Crystal & Functional & Remark & Result \\
\hline
amorphous Si0.52Ti0.48OxNy (N/(N+O) = 0.24) & ML-DFT-HSE06 & a learned potential made the glass & predicted band gap Eg including band-tail states 3.1 eV \\
amorphous La8S6Se21Te65 & ML-DFT-HSE06 & a learned potential made the glass & predicted band gap (tail states excluded) 1.4 eV \\
amorphous Ga39Sb4Se26Te31 & ML-r2SCAN+D3 & a learned potential made the glass & predicted band gap (tail states excluded) 1.5 eV \\
amorphous Si0.72La0.23Sc0.05O1.86 & ML-DFT-HSE06 & a learned potential made the glass & predicted band gap Eg including band-tail states 5.8 eV \\
amorphous Si0.66Sc0.19Mg0.15O1.755 & ML-DFT-HSE06 & a learned potential made the glass & predicted band gap Eg including band-tail states 5.6 eV \\
amorphous Se64Si36 & ML-r2SCAN+D3 & a learned potential made the glass & predicted band gap (tail states excluded) 2.4 eV \\
amorphous Ge17Ga14Se57Te12 & ML-r2SCAN+D3 & a learned potential made the glass & predicted band gap (tail states excluded) 1.5 eV \\
amorphous Ge22Sb35Se43 & ML-r2SCAN+D3 & a learned potential made the glass & predicted band gap (tail states excluded) 1.2 eV \\
amorphous As33Te67 & ML-r2SCAN+D3 & a learned potential made the glass & predicted band gap (tail states excluded) 0.9 eV \\
amorphous Al0.53Sc0.33Si0.14O1.57 & ML-DFT-HSE06 & a learned potential made the glass & predicted band gap Eg including band-tail states 5.4 eV \\
amorphous Ga10Ge35Se29Te26 & ML-r2SCAN+D3 & a learned potential made the glass & predicted band gap (tail states excluded) 1.3 eV \\
amorphous As6Ga8Te86 & ML-r2SCAN+D3 & a learned potential made the glass & predicted band gap (tail states excluded) 0.9 eV \\
amorphous S13Si40Te47 & ML-DFT-HSE06 & a learned potential made the glass & predicted band gap (tail states excluded) 2.0 eV \\
amorphous Ge23Sb17Si13Te47 & ML-r2SCAN+D3 & a learned potential made the glass & predicted band gap (tail states excluded) 1.0 eV \\
amorphous Al67As33 oxide & ML-DFT-HSE06 & a learned potential made the glass & predicted band gap Eg including band-tail states 4.9 eV \\
amorphous Si0.74Al0.26OxNy (N/(N+O) = 0.22) & ML-DFT-r2SCAN & a learned potential made the glass & predicted band gap Eg including band-tail states 3.9 eV \\
amorphous Mg0.39Al0.34Si0.27O1.44 & ML-DFT-HSE06 & a learned potential made the glass & predicted band gap Eg including band-tail states 5.2 eV \\
amorphous Ge26As11Si13Te39Se11 & ML-r2SCAN+D3 & a learned potential made the glass & predicted band gap (tail states excluded) 1.2 eV \\
amorphous Sc0.7Si0.24Mg0.06O1.59 & ML-DFT-HSE06 & a learned potential made the glass & predicted band gap Eg including band-tail states 5.3 eV \\
amorphous Ge29Se14Te57 & ML-DFT-HSE06 & a learned potential made the glass & predicted band gap (tail states excluded) 1.4 eV \\
amorphous Mg0.52Al0.28Si0.13Ta0.07O1.375 & ML-DFT-HSE06 & a learned potential made the glass & predicted band gap Eg including band-tail states 5.1 eV \\
amorphous Ta0.58Si0.35Mg0.07OxNy (N/(N+O) = 0.37) & ML-DFT-HSE06 & a learned potential made the glass & predicted band gap Eg including band-tail states 3.2 eV \\
amorphous Sb78Ta22 oxynitride with 28% N & ML-DFT-r2SCAN & a learned potential made the glass & predicted band gap Eg including band-tail states 2.2 eV \\
amorphous Si0.48La0.42Y0.1O1.74 & ML-DFT-HSE06 & a learned potential made the glass & predicted band gap Eg including band-tail states 5.7 eV \\
amorphous Ge37Si16Te39S8 & ML-r2SCAN+D3 & a learned potential made the glass & predicted band gap (tail states excluded) 1.1 eV \\
amorphous Si0.5Mg0.33Al0.17O1.585 & ML-DFT-HSE06 & a learned potential made the glass & predicted band gap Eg including band-tail states 5.4 eV \\
amorphous Ga20Sb25Se55 & ML-r2SCAN+D3 & a learned potential made the glass & predicted band gap (tail states excluded) 1.6 eV \\
amorphous Sb9Si5Te57Se29 & ML-DFT-HSE06 & a learned potential made the glass & predicted band gap (tail states excluded) 1.4 eV \\
amorphous Ga26Te74 & ML-DFT-HSE06 & a learned potential made the glass & predicted band gap (tail states excluded) 1.4 eV \\
amorphous Si0.63Al0.37O1.815 & ML-DFT-r2SCAN & a learned potential made the glass & predicted band gap Eg including band-tail states 4.7 eV \\
amorphous Ga18S56Si26 & ML-DFT-HSE06 & a learned potential made the glass & predicted band gap (tail states excluded) 2.9 eV \\
amorphous Y0.56Si0.34Ti0.05Al0.05O1.695 & ML-DFT-r2SCAN & a learned potential made the glass & predicted band gap Eg including band-tail states 3.8 eV \\